# Learned estimates of DFT results for real and hypothetical materials (not simulated directly)

With ML-r2SCAN+rVV10, we obtain for MoSi$_2$O$_7$ in P2$_1$ (remark: without LO-TO splitting) an ω$_{max}$(Γ) of 1185 cm^-1.
With ML-r²SCAN, we obtain for a-Al$_{28.5}$Sn$_{7.1}$W$_{1.9}$O$_{62.5}$ (remark: a learned potential made the glass) a zero-frequency dielectric constant of 10.3.
Calculations on KRb3Cr8O26 in Cc with ML-r²SCAN yield a static dielectric constant of 6.7.
Calculations on V$_{21}$Ga$_3$Ge$_{16}$Mo$_{24}$(01-11) surface in P3m1 with ML-r²SCAN yield a workfunction of 4.21 eV.